Machine-learning estimates, not calculations

Task: estimate the surrogate HSE06 result for Ti at a site normally held by Mo in the first coordination shell of Ti on the Mo sublattice in bulk 2H-MoS2.
Answer: complex binding energy with E_F at mid-gap -0.26 eV

Task: estimate the ML-estimated HSE06 result for N migration by the interstitial mechanism in In2O3 (space group Ia-3) (bixbyite, charge +1).
Answer: migration barrier 1.97 eV

Task: estimate the ML-estimated HSE06 result for the 1NN complex of one Mg atom in place of a host Ce atom with substitutional La on the Ce site in ceria (CeO2).
Answer: fixed-charge binding energy for La_Ce(-1) + Mg_Ce(+1) → La_Ce–Mg_Ce(0) 0.84 eV

Q: What does ML-estimated HSE06 give for the 1NN complex of the B_W substitutional defect with the Mo-on-W substitution in bulk 2H-WSe2?
A: The binding energy (positive if they attract) (B_W(-3) + Mo_W(0) → B_W–Mo_W(-3)) is -0.16 eV.

Task: estimate the estimated HSE06 result for the Ga_O-Mg_Be pair in wurtzite BeO (remark: shallow levels aren't counted).
Answer: +2/+1 level relative to the VBM 2.68 eV

Q: What does ML-estimated HSE06 give for a nearest-neighbor pair of an extra, interstitial H atom and Fe substituting for Hf in monoclinic HfO2 (space group P21/c)?
A: The energy lowering upon pairing, Fe_Hf(-1) + H_i(+1) → Fe_Hf–H_i(0) is 0.56 eV.

Q: What does ML-estimated HSE06 give for a nearest-neighbor pair of an O interstitial and a S_N substitution in w-AlN (remark: shallow levels aren't counted)?
A: The depth of the +1/-1 level below the CBM is 3.11 eV.

Q: What does ML-HSE06 give for a complex of Sn at an In site and a K interstitial in In0.5Ga0.5As, with In and Ga in alternate (001) planes (the real alloy is mostly random)?
A: The pair binding energy for a Fermi level at mid-gap is -0.3 eV.